# Approximate values from a learned model for materials that may not exist (not simulated directly)

Q: What does ML-r²SCAN+U give for CuY2S4O2F (C2/c, #15) (remark: without LO-TO splitting)?
A: The highest Γ-point phonon frequency is 706 cm⁻¹.

Q: What does ML-r²SCAN give for YCuS3 (Pnma) (remark: without LO-TO splitting)?
A: The highest Γ-point phonon frequency is 407 cm⁻¹.

Q: What does ML-r²SCAN give for YPt2B2C (yttrium platinum borocarbide) (I4/mmm, #139) (remark: without LO-TO splitting)?
A: The highest Γ-point phonon frequency is 1369 cm⁻¹.

Q: What does ML-r²SCAN give for Na2SnO2 (sodium stannite) (P-1, #2) (remark: without LO-TO splitting)?
A: The highest Γ-point phonon frequency is 595 cm⁻¹.

Q: What does ML-r²SCAN+rVV10 give for Ag2O3 (R-3m) (remark: without LO-TO splitting)?
A: The highest Γ-point phonon frequency is 579 cm⁻¹.

Task: estimate the ML-r²SCAN+U result for V3FeO7 (vanadium iron oxide) (P-1, #2) (remark: without LO-TO splitting).
Answer: highest Γ-point phonon frequency 754 cm⁻¹

Q: What does ML-r²SCAN+U give for CoU2F10·8H2O (P2_1/c, #14) (remark: without LO-TO splitting)?
A: The highest Γ-point phonon frequency is 3629 cm⁻¹.

Task: estimate the ML-r²SCAN result for BaAs2O6 (I-4, #82) (remark: without LO-TO splitting).
Answer: highest Γ-point phonon frequency 886 cm⁻¹

Q: What does ML-r²SCAN give for GdAlB2O6 (Ibam, #72) (remark: without LO-TO splitting)?
A: The highest Γ-point phonon frequency is 1364 cm⁻¹.

Task: estimate the ML-r²SCAN result for intermetallic TaFeRuPt (F-43m, #216) (remark: without LO-TO splitting).
Answer: highest Γ-point phonon frequency 218 cm⁻¹

Q: What does ML-r²SCAN give for RbAg2F4 (Fddd) (remark: without LO-TO splitting)?
A: The highest Γ-point phonon frequency is 404 cm⁻¹.

Q: What does ML-r²SCAN give for In2Mg3Si3O12 (P2_1/c, #14) (remark: without LO-TO splitting)?
A: The highest Γ-point phonon frequency is 1051 cm⁻¹.

Task: estimate the ML-r²SCAN+U+rVV10 result for K2TaCl6 (I41/acd) (remark: without LO-TO splitting).
Answer: highest Γ-point phonon frequency 342 cm⁻¹

Q: What does ML-r²SCAN+U give for Sr2GdMoO6 (P21/c) (remark: without LO-TO splitting)?
A: The highest Γ-point phonon frequency is 766 cm⁻¹.

Q: What does ML-r²SCAN give for RuAs2 (ruthenium diarsenide) (Pnnm, #58) (remark: without LO-TO splitting)?
A: The highest Γ-point phonon frequency is 306 cm⁻¹.

Q: What does ML-r²SCAN+U give for Al2CoV3O12 (aluminum cobalt vanadium oxide) (C2/m, #12) (remark: without LO-TO splitting)?
A: The highest Γ-point phonon frequency is 982 cm⁻¹.